Values estimated by a neural network (not simulated directly).

1. MnPd(001)/BaSnO₃(100): ML-r2SCAN+rVV10 (remark: this method failed a lab check) work of separation 2.51 J/m²
2. Pm-3m KMgF3(100) on P42/mnm MgTa2O6(100): ML-r2SCAN+rVV10 (remark: this method failed a lab check) work of separation 0.86 J/m²
3. BaO(100)/YF₃(010): ML-r2SCAN+rVV10 (remark: this method failed a lab check) work of separation 0.45 J/m²
4. AlF₃(101̄4)/Ba₃GeO(010): ML-r2SCAN+rVV10 (remark: this method failed a lab check) work of separation 1.41 J/m²
5. InP(110)/Zr₃N₄(100): ML-r2SCAN+rVV10 (remark: this method failed a lab check) work of separation 1.12 J/m²
6. P63/mmc InGaO3(0001) on I-42m Ag2ZnSnS4(103): ML-r2SCAN+rVV10 (remark: this method failed a lab check) work of separation 0.86 J/m²
7. Pm-3m NdB6(111) on P63/mmc NbSe2(0001): ML-r2SCAN+rVV10 (remark: this method failed a lab check) work of separation 0.82 J/m²
8. Pm-3m Ca3PN(110) on Pn-3m Cu2O(111): ML-r2SCAN+rVV10 (remark: this method failed a lab check) work of separation 1.71 J/m²
9. WSi₂(101)/CaCN₂(011̄2): ML-r2SCAN+rVV10 (remark: this method failed a lab check) work of separation 0.78 J/m²
10. CaTiO₃(010)/BaSnO₃(100), coincidence cell 2: ML-r2SCAN+rVV10 (remark: this method failed a lab check) work of separation 2.79 J/m²
11. MoN(101̄0)/TbHg(100): ML-r2SCAN+rVV10 (remark: this method failed a lab check) work of separation 3.66 J/m²
12. Ti₂AlN(101̄0)/AlP(110): ML-r2SCAN+rVV10 (remark: this method failed a lab check) work of separation 1.17 J/m²
13. RuO₂(101)/ZnSb(100), coincidence cell 3: ML-r2SCAN+rVV10 (remark: this method failed a lab check) work of separation 1.16 J/m²
14. Mg(0001)/MgI₂(0001): ML-r2SCAN+rVV10 (remark: this method failed a lab check) work of separation 0.18 J/m²
15. P42/mnm RuO2(100) on Cmcm La3TaO7(001): ML-r2SCAN+rVV10 (remark: this method failed a lab check) work of separation 1.44 J/m²
16. 1T'-MoTe₂(001)/NiF₂(110), coincidence cell 2: ML-r2SCAN+rVV10 (remark: this method failed a lab check) work of separation 0.32 J/m²
17. hexagonal BN(0001)/rhombohedral CuAlO₂(011̄2): ML-r2SCAN+rVV10 (remark: this method failed a lab check) work of separation 0.44 J/m²
18. Pbcn Mo2C(101) on C2/c BiVO4(010): ML-r2SCAN+rVV10 (remark: this method failed a lab check) work of separation 2.24 J/m²
19. GdTaO₄(010)/AlNbO₄(110): ML-r2SCAN+rVV10 (remark: this method failed a lab check) work of separation 1.23 J/m²
20. AgCl(110)/Al(100), coincidence cell 4: ML-r2SCAN+rVV10 (remark: this method failed a lab check) work of separation 1.23 J/m²
21. ZnSe(110)/Ag₄SiO₄(101): ML-r2SCAN+rVV10 (remark: this method failed a lab check) work of separation 0.95 J/m²
22. ScSb(100)/cubic ZnS(110), coincidence cell 2: ML-r2SCAN+rVV10 (remark: this method failed a lab check) work of separation 0.40 J/m²
23. P63/mmc Ta4AlC3(0001) on P63/mmc Ti(0001): ML-r2SCAN+rVV10 (remark: this method failed a lab check) work of separation 5.25 J/m²
24. Ti(0001)/ScN(100): ML-r2SCAN+rVV10 (remark: this method failed a lab check) work of separation 2.73 J/m²